| Crystal | Symmetry | Method | Result |
|---|---|---|---|
| N8H10O3 | P-1 | ML-r2SCAN+rVV10 shifted to the HSE06 gap | V-number 36 |
| Ag1 Cu3 Fe2 In2 S8 | R$\bar{3}$c | ML-HSE06 | R (below E$_{g}$) 0.24 |